Within ML-r2SCAN shifted to the HSE06 gap, Li3GdO3 (space group P-1) is found to have a photon energy at which the direct absorption coefficient reaches 1 μm⁻¹ of 5.97 eV.
Within ML-r2SCAN+rVV10 with HSE06 band edges, hexagonal AuSn(0001) on top of orthorhombic La₃TaO₇(001) (remark: this method failed a lab check) is found to have a p-type Schottky barrier of 3.12 eV.
A (100) slab of Mg1 Nb4 O10 (space group P222₁, #17) was studied in ML-r2SCAN meta-GGA, where its direction-averaged surface stress (tensile positive) equals -0.09 N/m.
Ti3InN (space group Pn-3) was studied in ML-r2SCAN meta-GGA, where its reflectivity at the bottom of the spectral dip equals 46.7 %.
P4 Ru6 S4 Ti6 V1 (space group P4̄2m, #111) was studied in ML-r2SCAN+rVV10, where its crystallographic density D_x equals 6.54 g/cc.
O1 V8 (space group C2/m, #12) was studied in ML-r2SCAN+rVV10, where its crystallographic density D_x equals 6.25 g/cc.
Ga1 P1 S3 Te1 (space group Imm2, #44) was studied in ML-r2SCAN meta-GGA, where its vibrational contribution to the free energy at 600 K equals -134 meV/atom.
CaLa2Te4 (space group I-42d) was studied in ML-r2SCAN+rVV10 and r2SCAN, where its position of the strongest infrared absorption band equals 120 cm-1.
Within ML-r2SCAN shifted to the HSE06 gap, Cl2 H2 Si1 Sr1 (space group P4mm, #99) is found to have a double refraction for 589 nm light of 0.169.
Within ML-r2SCAN meta-GGA, B1 Gd1 Rh3 (space group Pm3̄m, #221) is found to have a crystallographic density D_x of 10.8 g/cc.
Within ML-r2SCAN meta-GGA, Cu1 La2 Se4 (space group P2₁/c, #14) is found to have a V/N of 25.3 Å3/atom.
a-Al-B-O-N (cation ratio Al:B = 82:18, N/(N+O) = 0.8) was studied in ML-r2SCAN with HSE06's shift (remark: a learned potential made the glass; this method failed a lab check), where its refractive index n at λ = 633 nm equals 2.002.
Within ML-r2SCAN meta-GGA, Co1 Cr2 P2 (space group Cmcm, #63) is found to have a maximum spin moment within an atomic sphere of 2.59 μB.
Mg4 O1 Se3 Sm4 (space group P1̄, #2) was studied in ML-r2SCAN meta-GGA, where its small-sphere absorption in water over the 700–1350 nm range equals 7.53 μm²/μm³.
Within ML-r2SCAN+U shifted to the HSE06 gap, sodium cuprate(III) (NaCuO₂) (space group R3̄m, #166) is found to have an optical birefringence (λ → ∞) of 0.60.
Within ML-GW (G0W0@r2SCAN), Ba3Zn14Ga2O20 (space group C2) is found to have a predicted minimum direct band gap with spin-orbit coupling of 3.70 eV.